Estimated by a model fitted to DFT

ZrIr3(110) [Pm-3m] on top of Ti2O(0001) [P-3m1] by estimated r2SCAN+rVV10 -> work of separation 6.24 J/m²
CuAu(001) [P4/mmm] on top of LaMg2(100) [Fd-3m] by estimated r2SCAN+rVV10 -> work of separation 3.05 J/m²
P4/mmm FePt(001) on Pm-3m PdCu3(111) by estimated r2SCAN+rVV10 -> work of separation 3.57 J/m²
LaMg3(110) [Fm-3m] on top of Pb(111) [Fm-3m] by estimated r2SCAN+rVV10 -> work of separation 1.46 J/m²
Fm-3m NaCl(110) on Fm-3m BaF2(111) by estimated r2SCAN+rVV10 -> work of separation 0.39 J/m²
BiVO4(010) [C2/c] on top of K2PtCl4(001) [P4/mmm] by estimated r2SCAN+rVV10 -> work of separation 0.24 J/m²
Mo3Te4(10-11) [R-3] on top of RhF3(01-12) [R-3c] by estimated r2SCAN+rVV10 (remark: this method failed a lab check: work of separation) -> work of separation 1.11 J/m²
PtSn2(111) [Fm-3m] on top of ZnS(111)B [F-43m] by estimated r2SCAN+rVV10 (remark: this method failed a lab check: work of separation) -> work of separation 0.92 J/m²